Approximate values: calculated results with some random noise added.

Applied to a (20-21) GB in Ru with C inserted in interstice 1, approximate r2SCAN (Ansatz, on a learned potential's structure, coarse mesh) gives the E_seg per defect as -0.77 eV.
Within approximate r2SCAN (Ansatz, on a learned potential's structure, coarse mesh), the E_seg per defect for the ruthenium (20-23) grain boundary containing interstitial carbon (site 1), substitutional sulfur (loose site) and a host vacancy (tight site) comes to -1.7 eV.
When the W Σ3(112) GB with interstitial H (site 1) and substitutional P (large-volume site) in a 3× supercell is treated with approximate r2SCAN (Ansatz, on a learned potential's structure, mesh ang: 24), the E_seg per defect is about -0.80 eV.
Question: For a Σ7 (123) boundary in iridium with silicon occupying interstitial position 1, what is the E_seg per defect in approximate r2SCAN meta-GGA? Answer: -1.77 eV.
Entry for a Σ11(332) copper grain boundary containing interstitial carbon at position 1 in a 2-fold supercell: approximate r2SCAN (Ansatz, on a learned potential's structure, coarse mesh) E_seg per defect = about -1.0 eV.
Within approximate r2SCAN meta-GGA, the E_seg per defect for the P-segregated Σ5(210) boundary in Rh (interstitial position 1) comes to -2.66 eV.
For a Σ9(114) grain boundary in W with Si in hole 1 and C in hole 3, the approximate r2SCAN (VASP, on a learned potential's structure, cutoff ev: 450, mesh ang: 32, semicore: True) E_seg per defect is about -1.3 eV.
Question: For a Σ27(115) grain boundary in Cu with O for its roomy atom, in a 3-fold cell, what is the E_seg per defect in approximate r2SCAN meta-GGA? Answer: 0.0 eV.
For the Σ9(221) Cu GB co-doped with C at interstitial positions 1 and 3 and with O and S replacing Cu at the loose and tight sites, respectively, we find the approximate r2SCAN (Ansatz, relaxing) E_seg per defect to be about -0.66 eV.
For a system consisting of a Σ5(310) grain boundary in Co with B in hole 1 and H in hole 2 and H in hole 3 and Si for its tight atom, the approximate r2SCAN meta-GGA E_seg per defect is about -0.46 eV.
For reference, the approximate r2SCAN (VASP, on a learned potential's structure, cutoff ev: 450, mesh ang: 32) E_seg per defect for the C-segregated Σ5(210) boundary in Cu (interstitial position 1) is about -1.0 eV.
For the E_seg per defect of a (10-11) grain boundary in Ru with C in hole 1 and C in hole 2, approximate r2SCAN meta-GGA yields -0.2 eV.
The approximate r2SCAN (Ansatz, on a learned potential's structure, coarse mesh) value of the E_seg per defect for the Ru (10-14) GB with V_Ru (loose site) + V_Ru (tight site) is about -1.50 eV.
For a (10-11) GB in Ru with C inserted in interstice 1, the E_seg per defect expected from approximate r2SCAN meta-GGA is about -0.39 eV.
With the approximate r2SCAN meta-GGA functional, the E_seg per defect for the Σ17(410) boundary in copper (second structure) with a host atom missing from the high-free-volume site works out to -1.60 eV.
Method: approximate r2SCAN (Ansatz, on a learned potential's structure, mesh ang: 32); property: E_seg per defect; structure: the Rh Σ27(115) GB with B segregated to interstitial position 1; value: -1.03 eV.
Estimated E_seg per defect for a Σ13(320) grain boundary in W with its roomy atom taken out and its tight atom taken out (approximate r2SCAN (Ansatz, on a learned potential's structure, grain ang: 14, mesh ang: 32, relaxed ang: 10)): about -1.9 eV.
